Compound & Space group & Case & Functional & Remark & Result \\
\hline
CuInO$_{3}$ (11-26) & #160 & - & ML-DFT-r2SCAN & - & surface energy σ 1.0 J/m² \\
amorphous Si51Ta18Sc16La15 oxynitride with 31% N & - & - & an ML model of a learned potential & - & dens. 4.7 g/cc \\
Mg$_{5}$Zn$_{6}$Sb$_{4}$P$_{6}$ (40-1) & #5 & - & ML-r2SCAN+rVV10 & - & E$_{vac}$ − E$_{VBM}$ 4.6 eV \\
1L-MoSSe (S side down) on a Cd (0001) electrode & - & - & ML-r2SCAN+rVV10 & - & unrelaxed W$_{sep}$ 0.5 J/m² \\
K$_{4}$SnS$_{3}$ & #130 & - & ML-r2SCAN+rVV10 & - & m$_{h}$ 2.8 m_e \\
amorphous La57Cu43 oxide & - & - & ML-r2SCAN+rVV10 & a learned potential made the glass & modulus of elasticity in tension 76 GPa \\
NaSn2BS3O13 & C2/c & (10-1) surface, from the bulk band edges & ML-DFT-r2SCAN & - & E$_{vac}$ − E$_{VBM}$ 7.1 eV \\
Au$_{6}$Ga$_{2}$Nb & #189 & - & ML-DFT-r2SCAN & - & plasma energy 4.3 eV \\
BaCaTi$_{2}$O$_{6}$ (010) & #38 & - & ML-DFT-r2SCAN & - & E$_{vac}$ − E$_{VBM}$ 6.1 eV \\
junction between Sr$_{0.5}$Pb$_{0.5}$Zr$_{0.75}$Sn$_{0.25}$O$_{3}$ and Sr$_{0.5}$Ba$_{0.5}$HfO$_{3}$, pseudomorphic on SrZrO$_{3}$(001) & - & - & an ML model of a dielectric-dependent hybrid + spin-orbit coupling & this method failed a lab check & valence-band edge of Sr$_{0.5}$Pb$_{0.5}$Zr$_{0.75}$Sn$_{0.25}$O$_{3}$ above that of Ba$_{0.5}$Sr$_{0.5}$HfO$_{3}$ 1.1 eV \\
B$_{22.9}$Si$_{15.3}$O$_{55.6}$N$_{6.2}$ glass & - & - & ML-r2SCAN+rVV10 & a learned potential made the glass & modulus of elasticity in tension 45 GPa \\
1L-ZrSe$_{3}$ on a Cu (100) electrode & - & - & ML-r2SCAN+rVV10 with HSE06 band edges & this method failed a lab check & φ$_{Bn}$ 0.3 eV \\
MgSc3GeN5 & Cm & - & ML-DFT-HSE06 & - & high-frequency dielectric constant ε$_{∞}$ 6.8 \\
1L-WS$_{2}$ on a Rh (111) electrode & - & - & ML-r2SCAN+rVV10 with HSE06 band edges & this method failed a lab check & φ$_{Bn}$ 0.9 eV \\
FeCuAl$_{2}$ (001) & #6 & - & ML-DFT-r2SCAN & - & workfunction 4.4 eV \\
antimony-selenium glass (18 at.% Sb and 82 at.% Se) & - & - & ML-r2SCAN+rVV10 & a learned potential made the glass & formation energy 0.0 eV/atom \\
Tl2CdMnF6 & Fm-3m & at 300 K & ML-DFT-r2SCAN & - & lattice thermal conductivity without isotope scattering 0.9 W/m·K \\
1L-Sb$_{2}$Te$_{3}$ on a Fe (110) electrode & - & - & ML-r2SCAN+rVV10 & - & unrelaxed W$_{sep}$ 2.3 J/m² \\
Fe$_{2}$Ge$_{8}$O$_{19}$ & #115 & - & ML-DD-RSH-CAM with spin-orbit coupling & - & estimated bandgap energy 5.3 eV \\
pyrochlore-type La$_{2}$Zr$_{2}$O$_{7}$ (110)/orthorhombic YAlO$_{3}$ (100) junction, fit 2 & - & - & ML-r2SCAN+rVV10 & this method failed a lab check & separation work 1.2 J/m² \\
interface between NbGa$_{3}$ and BAs (110) & - & - & ML-r2SCAN with HSE06 band edges & this method failed a lab check & φ$_{Bn}$ 1.4 eV \\
Tc$_{4}$Ge$_{3}$O$_{14}$ & #60 & temperature: 300 & ML-DFT-r2SCAN & - & directionally averaged lattice thermal conductivity κ$_{l}$ at 300 K for a monoisotopic composition (Peierls–Boltzmann equation, r2SCAN) 22 W/m·K \\
Mg$_{2}$GaAsN$_{4}$ & #63 & - & ML-GW (G0W0 from HSE06) & - & estimated bandgap energy 3.8 eV \\
AuSn$_{2}$Sb & #122 & - & ML-DFT (LDA) & - & estimated bandgap energy 0.0 eV \\